Surrogate-model predictions

Au(001)/bixbyite-structured Y2O3(110) interface by ML-estimated r2SCAN+rVV10 (remark: this method failed a lab check: a work of adhesion's change between two substrates) => work of separation 1.05 J/m²
Pd2Ge(10-10)/Nb4N5(001) by ML-estimated r2SCAN+rVV10 => work of separation 2.1 J/m²
W(110)/fluorite-structured CoSi2(111) interface by ML-estimated r2SCAN+rVV10 (remark: this method has passed no lab check, and failed one on pairs that react) => work of separation 4.47 J/m²
I4/mmm Mn2Au(110) on Pmmn RuB2(110) by ML-estimated r2SCAN+rVV10 => work of separation 3.18 J/m²
Fd-3m Ge(100) on Fm-3m Mg2Sn(110) by ML-estimated r2SCAN+rVV10 => work of separation 1.49 J/m²
R-3m KErTe2(0001) on Pnma ThSe2(001) by ML-estimated r2SCAN+rVV10 => work of separation 0.56 J/m²
MoB2(10-14)/AlGaN2(010) [wurtzite (10-10)] by ML-estimated r2SCAN+rVV10 (remark: this method failed a lab check: work of separation) => work of separation 2.43 J/m²
P63/mmc CuS(0001) on Pm-3m AuZn(111) by ML-estimated r2SCAN+rVV10 => work of separation 1.51 J/m²
Pt(100)/Mg2Ge(110) by ML-estimated r2SCAN+rVV10 (remark: this method failed a lab check: work of separation) => work of separation 3.94 J/m²
Ni(111)/calcite-structured CaCO3(10−14) interface by ML-estimated r2SCAN+rVV10 (remark: this method failed a lab check: a work of adhesion's change between two substrates) => work of separation 0.87 J/m²
Li2O(111)/Rb2HgO2(001) by ML-estimated r2SCAN+rVV10 => work of separation 0.29 J/m²
Sc(0001)/fluorite-structured ThO2(111) interface by ML-estimated r2SCAN+rVV10 (remark: this method failed a lab check: a work of adhesion's change between two substrates) => work of separation 1.54 J/m²